At the ML-r2SCAN meta-GGA level, amorphous Al<sub>2</sub>O<sub>3</sub>-Ta<sub>2</sub>O<sub>5</sub>-SiO<sub>2</sub> (31.5 mol% Al<sub>2</sub>O<sub>3</sub> and 29.8 mol% Ta<sub>2</sub>O<sub>5</sub>, balance SiO<sub>2</sub>) (remark: a learned potential made the glass) shows a formation energy of -2.99 eV/atom.

At the ML-r2SCAN meta-GGA level, amorphous As52Sc48 oxynitride with 40% N (remark: a learned potential made the glass) shows a formation energy of -2.00 eV/atom.

At the ML-r2SCAN meta-GGA level, amorphous Si92Ti8 oxynitride with 23% N (remark: a learned potential made the glass) shows a formation energy of -2.42 eV/atom.

At the ML-r2SCAN meta-GGA level, amorphous Ge57Y43 oxynitride with 27% N (remark: a learned potential made the glass) shows a formation energy of -2.32 eV/atom.

At the ML-r2SCAN+D3 level, amorphous Se<sub>31</sub>As<sub>28</sub>Ge<sub>27</sub>Te<sub>14</sub> (remark: a learned potential made the glass) shows a formation energy of -0.01 eV/atom.

According to ML-r2SCAN+D3, amorphous Ga<sub>33</sub>As<sub>28</sub>Sb<sub>16</sub>Se<sub>12</sub>Si<sub>11</sub> (remark: a learned potential made the glass) has a formation energy of -0.22 eV/atom.

According to ML-r2SCAN meta-GGA, amorphous La<sub>0.69</sub>Si<sub>0.19</sub>Al<sub>0.12</sub>O<sub>0.85</sub>N<sub>0.5</sub> (remark: a learned potential made the glass) has a formation energy of -2.62 eV/atom.

At the ML-r2SCAN meta-GGA level, a-YSiTaOxNy (Y:Si:Ta = 50:42:8, O:N = 70:30) (remark: a learned potential made the glass) shows a formation energy of -2.77 eV/atom.

According to ML-r2SCAN+D3, amorphous Ge17Si4S79 (remark: a learned potential made the glass) has a formation energy of -0.18 eV/atom.

At the ML-r2SCAN meta-GGA level, amorphous Ni44Si39La17 oxide (remark: a learned potential made the glass) shows a formation energy of -2.79 eV/atom.

According to ML-r2SCAN meta-GGA, amorphous SiO<sub>2</sub>-MgO-TiO<sub>2</sub> (41 mol% MgO and 4 mol% TiO<sub>2</sub>, balance SiO<sub>2</sub>) (remark: a learned potential made the glass) has a formation energy of -2.93 eV/atom.

At the ML-r2SCAN+D3 level, amorphous Se<sub>64</sub>As<sub>18</sub>Si<sub>18</sub> (remark: a learned potential made the glass) shows a formation energy of -0.23 eV/atom.

According to ML-r2SCAN+D3, amorphous Se<sub>73</sub>Si<sub>27</sub> (remark: a learned potential made the glass) has a formation energy of -0.31 eV/atom.

At the ML-r2SCAN meta-GGA level, amorphous Si50Sc45Ti5 oxynitride with 9% N (remark: a learned potential made the glass) shows a formation energy of -3.07 eV/atom.

At the ML-r2SCAN meta-GGA level, amorphous La54Si46 oxynitride with 6% N (remark: a learned potential made the glass) shows a formation energy of -3.29 eV/atom.

According to ML-r2SCAN meta-GGA, amorphous Ga74Sc21Mg5 oxide (remark: a learned potential made the glass) has a formation energy of -2.54 eV/atom.